Rough figures, taken from calculations and perturbed at random.

Note that the approximate r²SCAN+rVV10 with HSE06 band edges valence band lineup (film measured from the substrate) for Ca4P2O(001) [I4/mmm]/TiO2(100) [P42/mnm] is about 3.1 eV.
As for GeTe(110) [Fm-3m]/InP(110) [F-43m], the valence band lineup (film measured from the substrate) with approximate r²SCAN+rVV10 with HSE06 band edges comes out at 1.09 eV.
[approximate r²SCAN+rVV10 with HSE06 band edges] The valence band lineup (film measured from the substrate) for P63/mmc WSe2(0001) on R-3m RbTbSe2(0001) (remark: 4f levels left out) is -1.10 eV.
Checked the approximate r²SCAN+rVV10 with HSE06 band edges valence band lineup (film measured from the substrate) for AgAlO2(10-10) [P63/mmc]/AgCoO2(10-10) [P63/mmc] and got about 0.50 eV.
For the valence band lineup (film measured from the substrate) for MgMoN2(10-10) [P63/mmc]/CuAlTe2(103) [I-42d], the approximate r²SCAN+rVV10 with HSE06 band edges value is 0.43 eV.
Using approximate r²SCAN+rVV10 with HSE06 band edges, we find that the valence band lineup (film measured from the substrate) for AgAuF4(100) [I4/mcm]/SrBi2Ta2O9(100) [Cmc21] is about 0.0 eV.
The valence band lineup (film measured from the substrate) for MoS2(0001) [R3m]/CsO(010) [Immm], according to approximate r²SCAN+rVV10 with HSE06 band edges, is about 0.19 eV.
Evaluating the valence band lineup (film measured from the substrate) for GeO2(10-10) [P3121]/AlP(110) [F-43m] with approximate r²SCAN+rVV10 with HSE06 band edges gives about -2.8 eV.
Here the valence band lineup (film measured from the substrate) for InSe(0001) [P-6m2]/InSiTe3(0001) [P-31m] is given by approximate r²SCAN+rVV10 with HSE06 band edges as -0.39 eV.
In this work, the valence band lineup (film measured from the substrate) for Si2N2O(110) [Cmc21]/K3OI(110) [Pm-3m] at the approximate r²SCAN+rVV10 with HSE06 band edges level is -2.80 eV.
